ML-r²SCAN+rVV10 gives P2NClO8 (Amm2) a hole mass of 4 m_e.
ML-r²SCAN+U predicts that Cu6CrO8 (Pnnm) has a hole mass of 3.0 m_e.
ML-r²SCAN+rVV10 gives K3Ag2Br5 (Immm) a hole mass of 1.2 m_e.
ML-r²SCAN+U predicts that AcFeF5 (C2/c) has a hole mass of 39 m_e.
ML-r²SCAN+rVV10 gives Cd1 Mg1 S1 Te1 (P3m1) a hole mass of 0.7 m_e.
ML-r²SCAN+rVV10 gives YSb3P2AuS10 (C2/c) a hole mass of 3.0 m_e.
ML-r²SCAN+rVV10 predicts that Cl6 Cu1 S2 (P-1) has a hole mass of 6 m_e.
ML-r²SCAN+rVV10 predicts that Cs1 Ge1 I6 Y1 (P312) has a hole mass of 9 m_e.
ML-DFT (r2SCAN) predicts that F18 Li5 Rb1 Si1 Zr2 (P-31m) has a hole mass of 24 m_e.
ML-r²SCAN+U predicts that Co1 Ir1 O6 Sr1 (P312) has a hole mass of 6 m_e.
ML-DFT (r2SCAN) predicts that Al6TlBi2S12 (P-1) has a hole mass of 5 m_e.
ML-r²SCAN+rVV10 gives ZnRh2SnO6 (Cm) a hole mass of 3 m_e.
ML-r²SCAN+rVV10 predicts that Cs2 F4 Hf1 O2 (C2) has a hole mass of 14 m_e.
ML-DFT (r2SCAN) predicts that Ba1 Ca2 Ga1 O8 Pt1 Ru1 (C222) has a hole mass of 5 m_e.
ML-DFT (r2SCAN) predicts that Ca1 K1 O8 P2 Y1 (P6₄) has a hole mass of 8 m_e.
ML-r²SCAN+rVV10 predicts that Sr6BiSb2As (P21/c) has a hole mass of 2.2 m_e.
ML-DFT (r2SCAN) predicts that Gd1 La7 Sc1 Te24 Y7 (C2) has a hole mass of 0.6 m_e.
ML-DFT (r2SCAN) predicts that Ra2Pb(AsO4)2 (R-3m) has a hole mass of 3 m_e.
ML-DFT (r2SCAN) gives Nb4 Ni5 Sn5 (I-4) a hole mass of 2.1 m_e.
ML-r²SCAN+rVV10 gives Hg1 Li2 S3 Si1 Te1 (Cm) a hole mass of 0.8 m_e.
ML-DFT (r2SCAN) predicts that La2 O2 S3 Si1 (Pnma) has a hole mass of 1.3 m_e.
ML-r²SCAN+rVV10 gives Ba1 P2 (P2₁/c) a hole mass of 1.0 m_e.
ML-r²SCAN+rVV10 predicts that C₁₁H₁₇NO (C2) has a hole mass of 10 m_e.
ML-r²SCAN+U gives O5 Pa1 V1 (Pma2) a hole mass of 2.1 m_e.